Task: estimate the ML-r²SCAN+rVV10 result for SeI3Cl (Pmn21).
Answer: m_h 1.42 m_e

Task: estimate the ML-r²SCAN+rVV10 result for B6H14Cl2N2O2Zn (P-1).
Answer: m_h 11.4 m_e

Q: What does ML-r²SCAN give for Cs6Y3Tl3AuO13 (C2221)?
A: The m_h is 4.4 m_e.

Q: What does ML-r²SCAN+rVV10 give for Fr2Cs2Re2I5Br5Cl2 (P-1)?
A: The m_h is 4.1 m_e.

Task: estimate the ML-r²SCAN result for KCuBr3 (P21/c).
Answer: m_h 5.1 m_e

Q: What does ML-r²SCAN+rVV10 give for Nd2MoTe3O12 (Pnma)?
A: The m_h is 3.7 m_e.

Q: What does ML-r²SCAN+rVV10 give for CePuS4O16 (P-1)?
A: The m_h is 29.8 m_e.

Q: What does ML-r²SCAN, averaged at 300 K, over all directions give for lithium zinc thiophosphate (LiZnPS4) (R-3c)?
A: The avg. m_h* is 1.32 m_e.

Q: What does ML-r²SCAN+rVV10 give for KLaI4 (P2/m)?
A: The m_h is 1.68 m_e.

Task: estimate the ML-r²SCAN result for Rb2NaY7As2O17 (R-3).
Answer: m_h 6.4 m_e

Q: What does ML-r²SCAN+rVV10 give for Sn6H3F3O9 (P21)?
A: The m_h is 1.49 m_e.

Task: estimate the ML-r²SCAN+rVV10 result for CsAgBr2 (P4/nmm).
Answer: m_h 1.35 m_e